Learned estimates of DFT results:

ML-r2SCAN and r2SCAN+rVV10 run on NaLiCdTe2 (sodium lithium cadmium telluride) [Cmc2_1] finished: high-frequency dielectric constant ε_∞ = 5.91
ML-r2SCAN+rVV10 run on Mg(CaF2)2(AsF6)2 [Pbam] finished: hole eff. mass = 18.1 m_0
ML-r²SCAN run on La4Cu4O4TeS3 [P4mm] finished: high-frequency dielectric constant ε_∞ = 6.99
ML-r2SCAN+rVV10 run on ZnInGaTeO3 [P2_1/c] finished: electron effective mass = 0.209 m_0
ML-r2SCAN+rVV10 run on Cs8Na3Ac3TiF24 [P-1], 300 K finished: κ_lat without phonon-isotope scattering = 0.61 W m-1 K-1
ML-r²SCAN run on Al [P63/mmc], dilute Sc solute finished: ΔH_sol (elemental solute reference) = -1.16 eV
ML-r2SCAN+rVV10 run on Ni(100)–1L-arsenene interface finished: energy per unit area to separate the interface into unrelaxed slabs = 2.05 J/m^2
ML-r2SCAN+rVV10 run on ZrSi2(111)/Pd(001) interface (remark: this method failed a lab check) finished: separation work = 4.33 J/m^2
ML-r²SCAN run on (Nb,Ra)O_x-inserted amorphous SiO2/HfO2 (inserted cations: 75% Nb, 25% Ra) (remark: a learned potential made the glass; this method failed a lab check; the HfO2 is largely crystalline) finished: change in threshold voltage = -0.558 V
ML-r2SCAN+rVV10 with HSE06 band edges run on BP(110) covered by MoB2(10-14) (remark: this method failed a lab check) finished: n-type SBH = 1.25 eV
ML-r2SCAN+rVV10 run on K2Y2ZrS6 (potassium yttrium zirconium sulfide) [C2/m], (001) surface plane finished: VBM depth below vacuum = 2.84 eV
ML-HSE run on BaCuScSe3 (barium copper scandium selenide) [Cmcm], (011) surface plane, from the bulk band edges finished: VBM depth below vacuum = 5.47 eV
ML-r²SCAN run on Ba16Hf7GeO32 [P4/mmm] finished: modulus of rigidity (G) = 64 GPa
ML-r2SCANh run on NaGaCr2O8 (sodium gallium chromium oxide) [C2/m] (remark: without LO-TO splitting) finished: ω_max(Γ) = 1054 cm⁻¹
ML-r2SCAN+rVV10 run on amorphous Si13Ag6Hf81 (remark: a learned potential made the glass) finished: ρ = 12.93 g/cm3
ML-r2SCAN with HSE06 band edges run on CaZrO3 [Pnma], Nb on Zr's site (remark: further charges may be stable) finished: charge-state transition level (−/0) referenced to the VBM = 4.85 eV
ML-HSE run on RbMgScHgTe4 [I-43m] finished: high-frequency dielectric constant ε_∞ = 6.24
ML-HSE06 + spin-orbit coupling run on AlAs1−xSbx (x = 0.3125)/Si0.4375Ge0.4375Sn0.125, (001) orientation, at the in-plane lattice constant of AlAs0.875Sb0.125 (remark: this method failed a lab check) finished: band offset VBM(first layer) − VBM(second layer) = -0.47 eV
ML-r2SCAN+rVV10 with HSE06 band edges run on NaSr2Cd2Sb3 (sodium strontium cadmium antimonide) [Pnma], antisite Sr on the Na sublattice, under the most favorable growth conditions for the defect (remark: further charges may be stable) finished: midgap formation energy = 0.62 eV
ML-r²SCAN run on V3FeIr24 [P-3m1], (0001) surface finished: adsorption energy of NH3 calculated with the r²SCAN functional = -1.33 eV
ML-r2SCAN+rVV10 run on LiZnN(110) covered by Au(111) (remark: this method failed a lab check) finished: ideal work of separation (W_sep) = 1.48 J/m^2
ML-r2SCAN+rVV10 run on W2C(111)/Ru(0001) interface (remark: this method failed a lab check) finished: separation work = 4.37 J/m^2
ML-r2SCAN with hybrid band edges run on amorphous Si0.7Tb0.3O1.59N0.18 on GaN (remark: a learned potential made the glass; this method failed a lab check; 4f levels left out) finished: conduction band offset (insulator relative to the semiconductor) = 3.09 eV
ML-r²SCAN run on LuGa3O6 (lutetium gallium oxide) [Pbca] finished: predicted energy gap = 3.47 eV